Predictions of a model fitted to DFT for possibly hypothetical materials (not first-principles results)

When migration of the rhodium vacancy in HfRh<sub>8</sub>Ti<sub>7</sub> (Fm-3m, #225) (path: the easiest) is calculated with ML-r²SCAN on a learned potential's paths, the migration barrier is 1.39 eV.

When Rb2SeF4 (I4/mmm) is calculated with ML-DFT-HSE06, the estimated VBM–CBM gap is 3.93 eV.

When Zr on Ga2AsP(110) is calculated with ML-DFT-r2SCAN, the specific interfacial energy is -1.88 J/m^2.

When O<sub>4</sub>SnV (P-42<sub>1</sub>m, #113) is calculated with ML-HSE06, on the structure from r²SCAN+U, the ion-clamped dielectric constant is 5.43.